{"compound": "LaRu2 on InGaAs2 (110)", "method": "ML-r2SCAN with HSE06 band edges", "remark": "this method failed a lab check", "electron barrier [eV]": -0.14}
{"compound": "a-Y0.6Ta0.4O1.9 on top of GaAs", "method": "ML-r2SCAN with hybrid band edges", "remark": "a learned potential made the glass; this method failed a lab check", "electron barrier [eV]": 1.75}